Values estimated by a neural network for materials that may not exist

When the neutral cobalt vacancy (V_Co) in trigonal Co2Ga7N9 (space group P3m1) (under cobalt-rich conditions) is calculated with ML-r2SCAN, the energy of formation is 2.66 eV.

We ran ML-r²SCAN+rVV10 with HSE06 band edges on P63/mmc Ti2AlN(0001) on I41/a BaAu2O4(112) (remark: this method failed a lab check) and found that its Schottky barrier Φn is 1.25 eV.

When the (101) facet of tetragonal Ta3BC2 (space group I4/mmm) is calculated with ML-r2SCAN, the vacuum work function is 3.77 eV.

When a-Si0.69Zn0.25Al0.06O1.72 is calculated with ML-r2SCAN (remark: a learned potential made the glass), the low-frequency dielectric constant is 5.45.

We ran ML-DD-RSH-CAM on a selenium antisite on the antimony site (Se_Sb) in monoclinic BiSb2Se5 (space group C2/m) (remark: further charges may be stable) and found that its (+/0) defect level above the top of the valence band is 0.38 eV.

When PdH deposited on AlN (000-1) is calculated with ML-r²SCAN with HSE06 band edges (remark: this method failed a lab check), the Schottky barrier Φn is 2.50 eV.

We ran ML-r2SCAN on orthorhombic BaCaCu2 (space group Amm2) and found that its free-carrier plasma frequency is 3.54 eV.

When a-La0.74Zr0.26O1.63 is calculated with ML-r²SCAN+rVV10 (remark: a learned potential made the glass), the density is 6.05 g cm⁻³.

We ran ML-HSE06 on orthorhombic NiCa (space group Pmma) and found that its estimated energy band gap is 0.00 eV.

We ran ML-r2SCAN on a dilute P solute in face-centered cubic platinum and found that its impurity solution energy relative to its pure element is 0.37 eV.

When tetragonal Mo4Tc (space group I4/m) is calculated with ML-revTPSS, the estimated energy band gap is 0.00 eV.

We ran ML-r²SCAN with HSE06 band edges on interstitial magnesium (Mg_i) in tetragonal CaMg4O5 (space group I-4m2) (remark: further charges may be stable) and found that its (+/0) defect level above the top of the valence band is 5.42 eV.

We ran ML-HSE06 + spin-orbit coupling on the junction between AlAsSb (56.25% Sb) and InGaAs (62.5% In), strained to GaAs (001) (remark: this method failed a lab check) and found that its valence band offset Ev(first layer) − Ev(second layer) is 0.08 eV.

We ran ML-r²SCAN+rVV10 on the neutral selenium vacancy (V_Se) in tetragonal MgCd3Se4 (space group I-42m) (under selenium-rich conditions) and found that its energy of formation is 3.20 eV.

When monoclinic Sr2PoSeS6 (space group P2_1/m) is calculated with ML-r²SCAN+rVV10, the estimated energy band gap is 0.95 eV.

When Mg3Cd8Zn4SnS16 (space group I-4) is calculated with ML-G0W0 with spin-orbit coupling, the estimated energy band gap is 1.58 eV.

When monoclinic MoCoPt6 (space group C2/m) is calculated with ML-PBEsol, the ρ(300 K) is 34.2 micro-ohm cm.

When orthorhombic Cu2PN3 (space group Cmc2_1) is calculated with ML-r2SCAN (remark: without LO-TO splitting), the highest optical phonon frequency at Γ is 1023 cm^-1.

We ran ML-r²SCAN on a learned potential's paths on C migration by the vacancy mechanism in WAl15C8 (space group P3m1) (path: the easiest) and found that its diffusion barrier is 2.85 eV.

When cubic ZrNi4Pt (space group F-43m) is calculated with ML-r2SCAN, the bulk modulus is 218 GPa.

We ran ML-r2SCAN on the (10-17) facet of rhombohedral Pt6Cu7 (space group R-3m) and found that its vacuum work function is 5.10 eV.

We ran ML-r2SCAN on trigonal BiPtTe (space group P3m1) and found that its ρ(300 K) is 24.1 micro-ohm cm.

We ran ML-r2SCAN on monoclinic yttrium orthovanadate (YVO4) (space group P2_1/c) and found that its mean linear CTE at 300 K is 6.3 ppm/K.

When the lanthanum vacancy (V_La) in monoclinic LaTm3S6 (space group P2_1/m) is calculated with ML-DD-RSH-CAM (remark: further charges may be stable; 4f levels left out), the (0/-) defect level above the top of the valence band is 0.65 eV.